BaAgTeF [#123] by ML-r2SCAN meta-GGA → ε_elec from r2SCAN 5.8
PrAlCoH [#129] by ML-HSE06 hybrid DFT (remark: 4f levels left out) → estimated band gap E_g 0.0 eV
Rb12Fe6S10O5 [#15] by ML-HSE06 hybrid DFT → optical dielectric constant 3.6
Ac2SiAu3 [P6/mmm] by ML-r2SCAN meta-GGA → shear modulus μ 30 GPa